Task: estimate the ML-r2SCAN+rVV10 result for Ga2TeS2 (I41md).
Answer: mh 1.83 m0

Task: estimate the ML-r2SCAN with HSE06's shift result for amorphous germanium-tellurium-selenium (61 at.% Ge, 4 at.% Te and 35 at.% Se) (remark: a learned potential made the glass; this method failed a lab check).
Answer: predicted Tauc bandgap Eg 0.52 eV